# Surrogate-model predictions

crystal, functional, remark, electron barrier [eV]
P-6m2 MoC(11-20) on P4mm PbTiO3(100), ML-r2SCAN+rVV10 with HSE06 band edges, this method failed a lab check, 0.50
Pt(111)/Cu2CdSiSe4(110), ML-r2SCAN+rVV10 with HSE06 band edges, this method failed a lab check, 0.71
WC(10-10)/AlF3(11-20), ML-r2SCAN+rVV10 with HSE06 band edges, this method failed a lab check, 3.70
MgPd(100)/BeO(10-10), ML-r2SCAN+rVV10 with HSE06 band edges, this method failed a lab check, 4.87
"Cmcm CaTi2O4(001) on F-43m GaN(110), fit 2", ML-r2SCAN+rVV10 with HSE06 band edges, this method failed a lab check, 0.48
ScAl3(100)/AlN(11-20), ML-r2SCAN+rVV10 with HSE06 band edges, this method failed a lab check, 2.44
P63/mmc Ti2InN(0001) on R-3c Al2O3(0001), ML-r2SCAN+rVV10 with HSE06 band edges, this method failed a lab check, 3.82
NbSe2(0001)/TiO2(112) [I41/amd], ML-r2SCAN+rVV10 with HSE06 band edges, this method failed a lab check, 0.88
HoTl(100)/ScPdSb(110), ML-r2SCAN+rVV10 with HSE06 band edges, this method failed a lab check; 4f levels left out, 0.44
RhSi(100)/ScAuSn(110), ML-r2SCAN+rVV10 with HSE06 band edges, this method failed a lab check, 0.22
P63/mmc Ti3Al(10-10) on I41/a HfGeO4(112), ML-r2SCAN+rVV10 with HSE06 band edges, this method failed a lab check, 1.63
Fm-3m YSb(100) on Pnma LaYO3(110), ML-r2SCAN+rVV10 with HSE06 band edges, this method failed a lab check, 2.87
TaO2(100)/ScNiSb(110), ML-r2SCAN+rVV10 with HSE06 band edges, this method failed a lab check, 0.29
PtSi(100)/Bi2O2Se(103), ML-r2SCAN+rVV10 with HSE06 band edges, this method failed a lab check, -0.44
TaSe3(10-1)/Ba2ZrO4(001), ML-r2SCAN+rVV10 with HSE06 band edges, this method failed a lab check, 3.72
Fm-3m VN(100) on F-43m DyNiSb(110), ML-r2SCAN+rVV10 with HSE06 band edges, this method failed a lab check; 4f levels left out, 0.27